Approximate values: calculated results with some random noise added.

Question: For N on O's site next to N on O's site in HfO2 (Pca21), what is the pair binding energy (neutral pair from neutral constituents, > 0 is attractive) in approximate hybrid DFT (HSE06)? Answer: 1.17 eV.
For a vacancy–F defect pair (V(O)–F(O)) in α-quartz SiO2 (remark: the host may rearrange around F_O(0)), the approximate hybrid DFT (HSE06) pair binding energy (neutral pair from neutral constituents, > 0 is attractive) is 1.08 eV.
For the pair binding energy (neutral pair from neutral constituents, > 0 is attractive) of O on As's site next to Se on As's site in zinc-blende GaAs (F-43m) (remark: the host may rearrange around O_As–Se_As(0)), approximate hybrid DFT (HSE06) yields about 0.8 eV.
With the approximate hybrid DFT (HSE06) functional, the pair binding energy (neutral pair from neutral constituents, > 0 is attractive) for a vacancy–Al defect pair (V(O)–Al(Sn)) in cassiterite (SnO2) works out to about 3.2 eV.
The value we adopt for the approximate hybrid DFT (HSE06) pair binding energy (neutral pair from neutral constituents, > 0 is attractive) of a Li–Sn defect pair (Li(i)–Sn(Ge)) in diamond-cubic Ge (Fd-3m, cubic) is -0.12 eV.
